# Neural-network predictions for real and hypothetical materials

Ca4NiCo3Si8O24 (P1) | ML-r²SCAN+U | m_e*: 36 m_e
amorphous Si₀.₈₁Na₀.₁₉O₁.₇₂ | ML-r²SCAN+rVV10 (remark: a learned potential made the glass) | Young's modulus: 59 GPa
Sn (100) on BaO-terminated cubic perovskite-structured BaTiO₃ (001) | ML-r²SCAN+rVV10 with HSE06 band edges | barrier height Φ_Bn: 1.17 eV
sodium bismuth fluoride NaBiF₄ (I4₁/a, No. 88) | ML-r2SCAN | hole eff. mass: 3.8 m_e
HfGeO₄ (I4₁/a, No. 88), Agᵢ | an ML model of the study of a defect (r²SCAN, against HSE06's band edges) (remark: further charges may be stable) | energy of formation of the defect with the Fermi energy at the gap centre, in the growth limit that favours it: 6.86 eV
titanium manganese carbide Ti₄Mn₂C (Fd-3m, No. 227), interchange of one Mn atom and one Ti atom, charge: 0 | ML-r2SCAN | formation energy of a close antisite pair: 0.73 eV
1L-Bi₂Se₃/Pb (111) interface | ML-r²SCAN+rVV10 with HSE06 band edges (remark: this method failed a lab check) | barrier height Φ_Bn: -0.84 eV
KGeSb (R3m, No. 160), Se_Sb | ML-HSE06 (remark: further charges may be stable) | ε(+1/0) − E_v: 0.59 eV